1. (BrO2)SbF6 (#13): ML-r²SCAN+rVV10 shifted to the HSE06 gap birefringence at long wavelengths 0.23
2. Li7V2AsSe6O4 (P1): ML-r²SCAN+rVV10 shifted to the HSE06 gap birefringence at long wavelengths 0.4
3. FrAu2As (#63): ML-r²SCAN+rVV10 shifted to the HSE06 gap birefringence at long wavelengths 0.6
4. Ca2Y4TeS7 (#1): ML-r²SCAN shifted to the HSE06 gap birefringence at long wavelengths 0.05
5. SrTe2 (#12): ML-r²SCAN+rVV10 shifted to the HSE06 gap birefringence at long wavelengths 1.9
6. Cs2KPaO4 (#10): ML-r²SCAN+rVV10 shifted to the HSE06 gap birefringence at long wavelengths 0.10
7. K2NaAsO4 (#11): ML-r²SCAN shifted to the HSE06 gap birefringence at long wavelengths 0.012
8. CaTl6Re3Br19Cl (#162): ML-r²SCAN+rVV10 shifted to the HSE06 gap birefringence at long wavelengths 0.03
9. Tb6IrBr10 (#2): ML-r²SCAN shifted to the HSE06 gap + SOC birefringence at long wavelengths 0.4
10. Ca2V10Ge3B12O40 (R3): ML-r²SCAN+U shifted to the HSE06 gap birefringence at long wavelengths 0.11
11. Ba3Cu2Sc2O5S2 (I4/mmm): ML-r²SCAN shifted to the HSE06 gap birefringence at long wavelengths 0.04
12. yttrium tantalate (#13): ML-r²SCAN shifted to the HSE06 gap birefringence at long wavelengths 0.10
13. TiMnBr2 (Amm2): ML-r²SCAN+U+rVV10 shifted to the HSE06 gap birefringence at long wavelengths 0.4
14. Nd2Hf2O5Te2 (#139): ML-r²SCAN+rVV10 shifted to the HSE06 gap birefringence at long wavelengths 0.06
15. Ca6MgZnGe4O16 (P6422): ML-r²SCAN shifted to the HSE06 gap birefringence at long wavelengths 0.024
16. ordered CdSe0.2S0.8 (#142): ML-r²SCAN+rVV10 shifted to the HSE06 gap birefringence at long wavelengths 0.003
17. KSb (P212121): ML-r²SCAN shifted to the HSE06 gap birefringence at long wavelengths 0.5
18. FeTiNbO6 (#102): ML-r²SCAN+U shifted to the HSE06 gap birefringence at long wavelengths 0.11
19. Na2MnCl3F (Immm): ML-r²SCAN+U+rVV10 shifted to the HSE06 gap birefringence at long wavelengths 0.05
20. KCu2Hg2V3O12 (C2/c): ML-r²SCAN shifted to the HSE06 gap birefringence at long wavelengths 0.11
21. K2RbEu3Cr6O24 (Cmm2): ML-r²SCAN shifted to the HSE06 gap birefringence at long wavelengths 0.024
22. Mg11InBi2Se2S8 (#146): ML-r²SCAN shifted to the HSE06 gap birefringence at long wavelengths 0.07
23. KCoRuCl6 (#5): ML-r²SCAN+U shifted to the HSE06 gap birefringence at long wavelengths 0.14
24. Li5AlCl8 (#65): ML-r²SCAN shifted to the HSE06 gap birefringence at long wavelengths 0.005